{"compound": "non-crystalline Fe₀.₇₅B₀.₁₉Zr₀.₀₆", "method": "ML-DFT (r2SCAN)", "remark": "a learned potential made the glass; the modulus is about 15% above a fully relaxed glass's", "Young's modulus [GPa]": 161}
{"compound": "amorphous Sn45Ga25As15Zn15 oxide", "method": "ML-r²SCAN+rVV10", "remark": "a learned potential made the glass", "Young's modulus [GPa]": 113}
{"compound": "Si₀.₅₃Al₀.₃₅Y₀.₁₂O₁.₇₆ glass", "method": "ML-r²SCAN+rVV10", "remark": "a learned potential made the glass", "Young's modulus [GPa]": 88}
{"compound": "amorphous Co69As13B12Bi6", "method": "ML-DFT (r2SCAN)", "remark": "a learned potential made the glass; the modulus is about 15% above a fully relaxed glass's", "Young's modulus [GPa]": 118}
{"compound": "non-crystalline W₀.₆₄Fe₀.₃₆", "method": "ML-DFT (r2SCAN)", "remark": "a learned potential made the glass; the modulus is about 15% above a fully relaxed glass's", "Young's modulus [GPa]": 198}
{"compound": "Sr₀.₆₁Hf₀.₂₄Mg₀.₁₅O₁.₂₄ glass", "method": "ML-r²SCAN+rVV10", "remark": "a learned potential made the glass", "Young's modulus [GPa]": 72}
{"compound": "Te₀.₈₇Ti₀.₁₃ glass", "method": "ML-r²SCAN+rVV10", "remark": "a learned potential made the glass", "Young's modulus [GPa]": 21}
{"compound": "Al₀.₆Ti₀.₂₅Hf₀.₁₅O₁.₇ glass", "method": "ML-r²SCAN+rVV10", "remark": "a learned potential made the glass", "Young's modulus [GPa]": 151}